Within ML-r2SCAN+rVV10, fcc Al(111) grown on Hf3AlBi(111) [Pm-3m] (remark: this method failed a lab check) is found to have a work of separation (WoS) of 2.59 J/m2. tetragonal CaO2(001) grown on orthorhombic Y3TaO7(100) was studied in ML-r2SCAN+rVV10 (remark: this method failed a lab check), where its work of separation (WoS) equals 0.92 J/m2. P6/mmm TiB2(10-12) on P4/nmm LaCuOSe(100) was studied in ML-r2SCAN+rVV10 (remark: this method failed a lab check), where its work of separation (WoS) equals 2.21 J/m2. fluorite-type NiSi2(110) grown on cubic AlP(100) was studied in ML-r2SCAN+rVV10 (remark: this method failed a lab check), where its work of separation (WoS) equals 1.71 J/m2.